Estimated by a model fitted to DFT

Calculations on the Lu_Hf-W_Hf complex in polar orthorhombic HfO2 with ML-predicted HSE06 yield a binding energy (positive if they attract) (Fermi level at mid-gap) of 0.42 eV. Calculations on iron at a zinc site paired with tin replacing a zinc atom in wurtzite ZnO with surrogate HSE06 (remark: shallow levels aren't counted) yield a transition level below conduction band (+3/+2) of 1.67 eV. Calculations on a nearest-neighbor pair of substitutional Mg on the C sublattice and Cu at a C site in diamond with estimated HSE06 yield a binding energy (positive if they attract) (Fermi level at the valence band's top) of 5.88 eV. Calculations on a vacancy on the Zr site beside N on the O site in monoclinic ZrO2 with ML-estimated HSE06 yield a binding energy for E_F pinned at mid-gap of 0.99 eV. With ML-estimated HSE06, we obtain for a nearest-neighbor pair of a H interstitial and Sr substituting for Al in wurtzite AlN in P63mc a binding energy when E_F lies at mid-gap of 1.68 eV. Calculations on Re on the Mo site paired with Si on the Mo site in bulk 2H-MoS2 with surrogate HSE06 yield a Fermi-level-dependent binding energy at mid-gap of 0.77 eV. With ML-HSE06, we obtain for interstitial Mn beside an extra, interstitial Li atom in β-Si3N4 a complex binding energy, Li_i(+1) + Mn_i(+2) → Li_i–Mn_i(+3) of -1.02 eV. Calculations on an extra Cu atom between lattice sites as a nearest neighbour of the Cu_i defect in α-quartz SiO2 with surrogate HSE06 (remark: shallow levels aren't counted) yield an energy of the 0/-2 transition above the valence band top of 7.12 eV. With surrogate HSE06, we obtain for a nearest-neighbor pair of Cl at an O site and a Be_Cu substitution in cuprite Cu2O (remark: shallow levels aren't counted) a E(+1/0) − E_VBM of 0.46 eV. Calculations on O migration by the interstitial mechanism in GaAs in F-43m (zinc-blende, charge 0) with surrogate r2SCAN yield a migration barrier of 1.96 eV. With surrogate HSE06, we obtain for silicon in place of one carbon atom beside cadmium on the carbon site in 4H-SiC (remark: shallow levels aren't counted) a +2/+1 charge-state transition energy above the VBM of 0.68 eV. With estimated HSE06, we obtain for a Be atom at an interstitial site next to interstitial Ni in wurtzite GaN in P63mc a binding energy of the pair in charge state 0 of 0.67 eV.